- hexagonal Cl3O6Pr3W in No. 176: ML-HSE06 (remark: 4f levels left out) estimated E_g 4.48 eV
- tetragonal H4O5RbSb in No. 83: ML-HSE06 estimated E_g 4.79 eV
- rhombohedral C3CrO24V6 in No. 146: ML-HSE06 estimated E_g 2.33 eV
- Ba2V3(NF6)F18 in P1: ML-HSE06 estimated E_g 4.53 eV
- rhombohedral CrMg5S4Te8V3 in No. 166: ML-HSE06 estimated E_g 0.00 eV
- monoclinic N2O7Zr in No. 9: ML-HSE06 estimated E_g 4.89 eV
- rhombohedral InO3P in No. 160: ML-HSE06+D3 estimated E_g 4.04 eV
- monoclinic Co7MgRh9Y2Zr14 in No. 8: ML-HSE06 estimated E_g 0.00 eV
- monoclinic Li3N6Np2Pa in No. 12: ML-HSE06 estimated E_g 1.96 eV
- HgIn2S4 in I-42m: ML-HSE06 estimated E_g 1.95 eV
- orthorhombic Au3CuGa6O12Si2 in No. 24: ML-HSE06 estimated E_g 1.17 eV
- rhombohedral Ca3Na2O24Si4W4 in No. 148: ML-HSE06 estimated E_g 4.74 eV